Machine-learning estimates, not calculations

Compound & Space group & System & Theory & Remark & Result \\
\hline
α-Al2O3 & R-3c & Mo on Al's site next to P on O's site & surrogate HSE06 & shallow levels aren't counted & (2+/+) charge transition level above the VBM 2.49 eV \\
4H-SiC & - & complex formed by a C monovacancy and the Li interstitial & surrogate HSE06 & shallow levels aren't counted & acceptor ionization energy (0/-) 2.14 eV \\
2H-MoS2 & P63/mmc & Hf on Mo's site next to interstitial F & ML-HSE06 & shallow levels aren't counted & (2-/3-) charge transition level above the VBM 1.11 eV \\
Si2N2O & Cmc21 & complex formed by a N antisite on the O site and the Fe interstitial & estimated HSE06 & shallow levels aren't counted & (+/0) charge transition level above the VBM 2.08 eV \\